Surrogate-model predictions

cubic LaNi2(111) with an orthorhombic BaPd(010) overlayer by estimated r²SCAN+rVV10 => work of separation per unit area 1.2 J/m2